Surrogate-model predictions

At the estimated r2SCAN+rVV10 level, HfGeTe4(010) (Cmc2_1) on RbHoO2(10-11) (R-3m) shows a work of separation of 0.42 J/m². According to estimated r2SCAN+rVV10, Nb6C5(11-1) (C2/m) on Zn2V2O7(110) (C2/m) (remark: this method failed a lab check: work of separation) has a work of separation of 2.41 J/m². According to estimated r2SCAN+rVV10, WB(001) (I4_1/amd) on Cu(111) (Fm-3m) has a work of separation of 3.98 J/m². At the estimated r2SCAN+rVV10 level, R-3m RbTbSe2(10-14) on R-3m KErS2(0001) shows a work of separation of 0.33 J/m². According to estimated r2SCAN+rVV10, CdTe(110) (F-43m) on CaCd2Sb2(10-11) (P-3m1) has a work of separation of 0.39 J/m². At the estimated r2SCAN+rVV10 level, Co(100) (Fm-3m) on TiS3(10-1) (P2_1/m) (remark: this method failed a lab check: work of separation) shows a work of separation of 2.38 J/m². According to estimated r2SCAN+rVV10, Pm-3m ThRh3(100) on Pm-3m Pd3Sn(110) has a work of separation of 3.81 J/m². According to estimated r2SCAN+rVV10, NbB(111) (Cmcm) on YCu5(10-10) (P6/mmm) has a work of separation of 3.22 J/m². According to estimated r2SCAN+rVV10, IrO2(110) (P4_2/mnm) on CuCl(110) (F-43m) (remark: this method failed a lab check: work of separation) has a work of separation of 1.15 J/m². According to estimated r2SCAN+rVV10, NbB(010) (Cmcm) on MnPt(110) (P4/mmm) has a work of separation of 4.07 J/m². At the estimated r2SCAN+rVV10 level, Cu3Au(100) (Pm-3m) on Sr3GeO(010) (Pnma) (remark: this method failed a lab check: work of separation) shows a work of separation of 1.31 J/m². At the estimated r2SCAN+rVV10 level, Fe4N(110) (Pm-3m) on TiO2(101) (I4_1/amd) (remark: this method failed a lab check: work of separation) shows a work of separation of 2.02 J/m². According to estimated r2SCAN+rVV10, BaNbO3(110) (Pm-3m) on Fe(110) (Im-3m) has a work of separation of 2.05 J/m². According to estimated r2SCAN+rVV10, HfO2(010) (Pbca) on SrCu2O2(100) (I4_1/amd) has a work of separation of 1.76 J/m². According to estimated r2SCAN+rVV10, TiSi2(010) (Cmcm) on Ba2OTe(001) (P4/nmm) (remark: this method failed a lab check: work of separation) has a work of separation of 0.91 J/m². According to estimated r2SCAN+rVV10, Fm-3m Rb2O(100) on P41212 TeO2(100) has a work of separation of 1.01 J/m².